- tetragonal BaTiO3(110)/zircon-type ZrSiO4(110) interface: ML-r²SCAN+rVV10 with HSE06 band edges ΔE_v (BaTiO3 relative to ZrSiO4) 0.53 eV
- rhombohedral ZnGeO3(0001)/apatite Ca5P3O12F(11-20) interface: ML-r²SCAN+rVV10 with HSE06 band edges ΔE_v (ZnGeO3 relative to Ca5P3O12F) 0.28 eV
- orthorhombic GeSe(100)/monoclinic TiS3(001) interface: ML-r²SCAN+rVV10 with HSE06 band edges ΔE_v (GeSe relative to TiS3) 0.61 eV
- trigonal AgScSe2(10-12)/hexagonal MoSe2(0001) interface, coincidence cell 2: ML-r²SCAN+rVV10 with HSE06 band edges ΔE_v (AgScSe2 relative to MoSe2) 0.12 eV
- tetragonal KInTe2(110)/α-BiNbO4(010) interface, coincidence cell 2: ML-r²SCAN+rVV10 with HSE06 band edges ΔE_v (KInTe2 relative to BiNbO4) 1.90 eV
- cubic Si(110)/eulytite-type Bi4Ge3O12(110) interface: ML-r²SCAN+rVV10 with HSE06 band edges ΔE_v (Si relative to Bi4Ge3O12) 2.43 eV
- trigonal CaSb2O6(11-20)/hexagonal Si3N4(0001) interface: ML-r²SCAN+rVV10 with HSE06 band edges ΔE_v (CaSb2O6 relative to Si3N4) -2.60 eV
- rhombohedral BiI3(0001)/hexagonal WSe2(0001) interface, coincidence cell 2: ML-r²SCAN+rVV10 with HSE06 band edges ΔE_v (BiI3 relative to WSe2) -1.57 eV
- Fm-3m PbS(110) on I-42d CuGaS2(101): ML-r²SCAN+rVV10 with HSE06 band edges ΔE_v (PbS relative to CuGaS2) 0.30 eV
- orthorhombic KAuO2(010)/orthorhombic FeP2(101) interface: ML-r²SCAN+rVV10 with HSE06 band edges ΔE_v (KAuO2 relative to FeP2) -0.07 eV
- cubic Si(111)/hexagonal AlN(11-20) interface: ML-r²SCAN+rVV10 with HSE06 band edges ΔE_v (Si relative to AlN) 2.96 eV
- R-3m RbSmS2(10-14) on Fd-3m Ge(111): ML-r²SCAN+rVV10 with HSE06 band edges (remark: 4f levels left out) ΔE_v (RbSmS2 relative to Ge) -2.29 eV
- cubic PbSe(110)/cubic Ge(110) interface, coincidence cell 2: ML-r²SCAN+rVV10 with HSE06 band edges ΔE_v (PbSe relative to Ge) -0.60 eV
- Fd-3m Lu2Ti2O7(110) on I41/amd YPO4(100): ML-r²SCAN+rVV10 with HSE06 band edges ΔE_v (Lu2Ti2O7 relative to YPO4) 0.67 eV
- cubic NaCl(110)/rhombohedral SrNiF6(10-10) interface: ML-r²SCAN+rVV10 with HSE06 band edges ΔE_v (NaCl relative to SrNiF6) 2.46 eV
- rhombohedral Ca2PI(0001)/cubic SrSe(100) interface: ML-r²SCAN+rVV10 with HSE06 band edges ΔE_v (Ca2PI relative to SrSe) -0.72 eV
- F-43m HoNiSb(110) on Pnma SrSnO3(010): ML-r²SCAN+rVV10 with HSE06 band edges (remark: 4f levels left out) ΔE_v (HoNiSb relative to SrSnO3) 3.57 eV
- CdSb-type ZnAs(001)/orthorhombic Zn2SnO4(011) [spinel (111)] interface: ML-r²SCAN+rVV10 with HSE06 band edges ΔE_v (ZnAs relative to Zn2SnO4) 2.54 eV
- F-43m HoAuSn(100) on F-43m BeSe(110): ML-r²SCAN+rVV10 with HSE06 band edges (remark: 4f levels left out) ΔE_v (HoAuSn relative to BeSe) 2.17 eV
- trigonal MgCl2(0001)/rock-salt CdO(100) interface, coincidence cell 2: ML-r²SCAN+rVV10 with HSE06 band edges ΔE_v (MgCl2 relative to CdO) -3.62 eV
- cubic BP(100)/perovskite LaRhO3(100) interface: ML-r²SCAN+rVV10 with HSE06 band edges ΔE_v (BP relative to LaRhO3) 0.87 eV
- tetragonal SmSF(001)/orthorhombic La3TaO7(100) interface: ML-r²SCAN+rVV10 with HSE06 band edges (remark: 4f levels left out) ΔE_v (SmSF relative to La3TaO7) -1.58 eV
- cubic CsAu(110)/orthorhombic Mg2SiO4(100) interface: ML-r²SCAN+rVV10 with HSE06 band edges ΔE_v (CsAu relative to Mg2SiO4) 3.20 eV
- orthorhombic RbO(001)/rhombohedral CuGaO2(01-12) interface: ML-r²SCAN+rVV10 with HSE06 band edges ΔE_v (RbO relative to CuGaO2) 1.58 eV